Rough figures, taken from calculations and perturbed at random.

If approximate HSE is used for interstitial H next to interstitial H in zinc-blende InP (F-43m), the resulting binding energy (positive if they attract) (H_i(-1) + H_i(+1) → H_i–H_i(0)) is about 2.29 eV.
Approximate PBE0 predicts the binding energy (positive if they attract) (Sr_La(-1) + H_i(-1) → Sr_La–H_i(-2)) for Sr on La's site next to interstitial H in hexagonal La2O3 (P-3m1) to be about -0.5 eV.
Our approximate HSE estimate of the binding energy (positive if they attract) (Fermi level at mid-gap) for Si at the Ga position paired with a Ga vacancy (SiGa–VGa) in 3C-GaP (remark: Si_Ga–v_Ga can rearrange into a lower defect; v_Ga can rearrange into a lower defect) is 0.45 eV.
The binding energy (positive if they attract) (Fermi level at mid-gap) that approximate HSE assigns to B at the C position paired with B at the C position (BC–BC) in 4H-SiC is about -0.24 eV.
For Mg at the Si position paired with an interstitial F atom (Mg(Si)–F(i)) in alpha-quartz SiO2 (P3221, No. 154) (remark: Mg_Si–F_i(-3) may not be converged; Mg_Si–F_i can rearrange into a lower defect; F_i can rearrange into a lower defect), we find the approximate r²SCAN binding energy (positive if they attract) (Mg_Si(-2) + F_i(-1) → Mg_Si–F_i(-3)) to be about -1.59 eV.
